Estimated by a model fitted to DFT

GeS(001) [Pnma] on top of B(01-12) [R-3m] was studied in ML-estimated r²SCAN+rVV10, where its interfacial work of separation equals 2.1 J m⁻².
Co2FeAl(100) [Fm-3m] on top of Nb2GaC(0001) [P63/mmc] was studied in ML-estimated r²SCAN+rVV10, where its interfacial work of separation equals 5.5 J m⁻².
Ti(0001) [P63/mmc] on top of HfTe5(010) [Cmcm] was studied in ML-estimated r²SCAN+rVV10, where its interfacial work of separation equals 2.1 J m⁻².
YAg(100) [Pm-3m] on top of Pd(111) [Fm-3m] was studied in ML-estimated r²SCAN+rVV10, where its interfacial work of separation equals 4.7 J m⁻².